These calculated values have been blurred a little, so none is exact

Calculations on Sr on Hf's site next to Y on Hf's site in HfO2 in Pca21 with approximate HSE06 (remark: the host may rearrange around Sr_Hf(+1)) yield a complex binding energy for Sr_Hf¹⁺ + Y_Hf¹⁻ → (Sr_Hf-Y_Hf)⁰ (> 0 is attractive) of 0.18 eV.